Compound, Space group, Method, Hole-band spin splitting [meV]
Na4NiU3N8, R-3m, ML-r²SCAN + spin-orbit coupling, 0.00